{"formula": "orthorhombic Au2Ta", "sg": "Pnma, no. 62", "case": "(100)-oriented surface", "xc": "ML-DFT-r2SCAN", "surface energy σ [J/m2]": 1.7}